Surrogate-model predictions

surrogate HSE gives the complex formed by boron incorporated on the silicon sublattice and vanadium incorporated on the carbon sublattice in 4H-SiC an Eb (neutral pair from neutral constituents, energy cost of separating the pair) of 3.51 eV.